Surrogate-model predictions

With ML-DFT-r2SCAN, we obtain for diffusion of interstitial N in GaSb (gallium(III) antimonide) (singly positive) a migration barrier of 0.74 eV.
Calculations on Br on O's site next to Hf on Al's site in alpha-Al2O3 in R-3c with ML-predicted DFT-HSE06 (remark: shallow levels aren't counted) yield an E(2+/+) - E_VBM of 6.02 eV.
With ML-estimated DFT-HSE06, we obtain for substitutional Ag on the Zn site complexed with substitutional Si on the Ga site in InGaZnO4 (indium gallium zinc oxide) in P2/m (ordered alloy) (remark: shallow levels aren't counted) an E(+/0) - E_VBM of 0.68 eV.
Calculations on substitutional Mo on the Hf site complexed with H in an interstitial position in monoclinic hafnium(IV) oxide in P21/c with estimated DFT-HSE06 (remark: shallow levels aren't counted) yield an E(+/0) - E_VBM of 3.89 eV.
Calculations on substitutional Ca on the Ga site complexed with a Ga monovacancy in beta-gallium sesquioxide with ML-predicted DFT-HSE06 yield an E_bind for (Ca(Ga)-V(Ga)) (q = -1) formed from Ca(Ga) (q = -1) + V(Ga) (q = 0) (isolated defects minus complex) of 0.73 eV.
Calculations on S migration by the vacancy mechanism in ZrO2 in P42/nmc (tetragonal, on O's site, paired with a vacancy of O, charge 0) with ML-estimated DFT-r2SCAN yield a migration barrier of 2.76 eV.
Calculations on interstitial Co next to interstitial O in zinc-blende GaP in F-43m with ML-predicted DFT-HSE06 (remark: shallow levels aren't counted) yield an E(+/0) - E_VBM of 1.84 eV.
Calculations on substitutional Cl on the C site complexed with substitutional Sc on the Si site in 4H-carborundum in P63mc with ML-predicted DFT-HSE06 (remark: shallow levels aren't counted) yield an E(2+/+) - E_VBM of 2.3 eV.